ML estimates (not first-principles results)

## F-43m CdTe(110) on Pmn21 Cu2ZnSiS4(010)
ML-r2SCAN+rVV10 with HSE06 band edges results
hole barrier from CdTe into Cu2ZnSiS4: 0.19 eV

## orthorhombic Ti3GaN in Cmcm, #63
ML-DFT (r2SCAN) results
estimated VBM–CBM gap: 0.00 eV

## orthorhombic BaCrO3 in Cmcm, #63
ML-r2SCAN+U and HSE06 results
static εr: 11.6

## amorphous Ge23Se43Te34
ML-r2SCAN with HSE06's shift results
remark: a learned potential made the glass; this method failed a lab check
estimated Tauc gap: 1.06 eV

## rhombohedral KTlO2 in R-3m, #166, Cl_O
ML-r2SCAN with HSE06 band edges results
remark: further charges may be stable
transition level ε(+/0) measured from the VBM: 2.07 eV

## orthorhombic ZrP2Se6(110) slab in Fdd2, #43
ML-DFT (r2SCAN) results
ionization potential (IP): 5.97 eV

## CuS2(100)/SnF4(001)
ML-r2SCAN+rVV10 with HSE06 band edges results
remark: this method failed a lab check
electron injection barrier: 0.07 eV

## a-ZrO2 with a crystalline Hf3TaN4 metal gate, with 7 interfacial O atoms per nm²
ML-DFT (r2SCAN) results
remark: a learned potential made the glass
work of separation with slabs frozen at the interface geometry: 5.40 J m-2

## TiAl3(001)/As2O5(100)
ML-r2SCAN+rVV10 with HSE06 band edges results
remark: this method failed a lab check
electron injection barrier: -0.12 eV

## glassy As39Ge26Se35
ML-DFT (r2SCAN) results
remark: a learned potential made the glass
static relative permittivity εr: 13.6

## rhombohedral Pb6UO12 in R3, #146
ML-DFT (r2SCAN) results
estimated VBM–CBM gap: 1.20 eV

## KCl(001) (rock salt structure)–Cd(0001) interface
ML-r2SCAN+rVV10 results
remark: this method failed a lab check
interfacial cleavage energy: 0.27 J m-2